cubic AlGa₂Si₈Bi₆As₉ (P4̄3m, #215), hydrogen interstitial, defect formation energy minimized over growth conditions | ML-r2SCAN+rVV10 with HSE06 band edges (remark: further charges may be stable) | formation energy ΔE_f with the Fermi level at the center of the bandgap 1.4 eV
rhombohedral HgBe₄Te₅(112̄0) (R3m, #160) | ML-DFT-r2SCAN | ionization potential 5.3 eV
CsGdBr4 (C2/m) | ML-r2SCAN+rVV10 | directionally averaged lattice thermal conductivity κ_l at 300 K for a monoisotopic composition (Peierls–Boltzmann equation, r2SCAN) 0.4 W m-1 K-1
rhombohedral Bi₂(WO₄)₃(011̄2) (R3̄, #148), from the bulk band edges | ML-DFT-HSE06 | ionization potential 8.2 eV
tetragonal Fe₃Pd (P4/mmm, #123) | ML-DFT-r2SCAN | plasma frequency 6.3 eV
orthorhombic LiAlC(101) (Pnma, #62), from the bulk band edges | ML-DFT-r2SCAN | ionization potential 3.0 eV
(Bi₂O₃)₀.₆₄(Ta₂O₅)₀.₃₆ glass | ML-r2SCAN+rVV10 (remark: a learned potential made the glass) | density ρ 8.5 g cm⁻³
tetragonal Nb₅Ge₂P (I4/mcm, #140) | ML-DFT-r2SCAN | predicted energy band gap 0.0 eV
tetragonal Li₁₆InSi₃O₁₆ (P4₂/n, #86), native oxygen interstitial | ML-r2SCAN with HSE06 band edges (remark: further charges may be stable) | transition level ε(0/−) measured from the VBM 2.5 eV
rhombohedral Ta₂CrRh (R3̄, #148) | ML-DFT-r2SCAN | K_0 239 GPa
triclinic C₁₂H₈TlF₆N₆P (P1̄, #2) | ML-DFT-HSE06 | high-frequency dielectric constant 2.8
TlInF6 (R-3) | ML-G0W0 with spin-orbit coupling | predicted energy band gap 6.3 eV
TiAl₃/Si(001) metal-semiconductor junction | ML-r2SCAN with HSE06 band edges (remark: this method failed a lab check) | n-type Schottky barrier 0.3 eV
monoclinic SnMn₄O₈ (C2/m, #12) | ML-r2SCAN+U and HSE06 | low-frequency dielectric constant 11
Ag(111)/Sb₂S₃(100) contact | ML-r2SCAN+rVV10 with HSE06 band edges (remark: this method failed a lab check) | n-type Schottky barrier 0.3 eV
Ag2FeSnS4 (I-4) | ML-DFT-r2SCAN (remark: without LO-TO splitting) | maximum zone-center phonon frequency (no LO-TO splitting) 330 cm⁻¹
monolayer GaSe on W(110) | ML-r2SCAN+rVV10 | unrelaxed W_sep 1.8 J m-2
a-Ti₀.₇Sc₀.₃O₁.₈₅/3C-SiC stack | ML-r2SCAN with hybrid band edges (remark: a learned potential made the glass; this method failed a lab check) | CBO (Ti₀.₇Sc₀.₃O₁.₈₅ − 3C-SiC) 1.0 eV
orthorhombic MoSbO₄ (Pna2₁, #33) | ML-r2SCAN+U | predicted energy band gap 1.0 eV
LaInO3 (Pnma) | ML-DFT-r2SCAN (remark: without LO-TO splitting) | maximum zone-center phonon frequency (no LO-TO splitting) 624 cm⁻¹
junction between GaAsP (P fraction 0.25) and ZnSe, coherently strained to (110)-oriented Ge | ML-HSE06 + spin-orbit coupling (remark: this method failed a lab check) | VBO (GaAs₀.₇₅P₀.₂₅ − ZnSe) 0.9 eV
monolayer PbI2 on In(001) | ML-r2SCAN+rVV10 | unrelaxed W_sep 0.2 J m-2
orthorhombic Li₂CaAg₃Sb₂S₈ (Pmn2₁, #31) | ML-B3LYP | low-frequency dielectric constant 10
ScHf2TiN4 (P2/m) | ML-DFT-r2SCAN | predicted energy band gap 0.0 eV